Task: estimate the ML-HSE06 + spin-orbit coupling result for the junction between In0.25Ga0.75As0.25Sb0.75 and In0.25Ga0.75As0.75Sb0.25 (substrate: InAs(001)) (remark: this method failed a lab check).
Answer: conduction-band offset (In0.25Ga0.75As0.75Sb0.25 minus In0.25Ga0.75As0.25Sb0.75) -0.3 eV

Task: estimate the ML-r2SCAN result for Sn5C4O2 (P-3m1).
Answer: formation enthalpy -0.3 eV per atom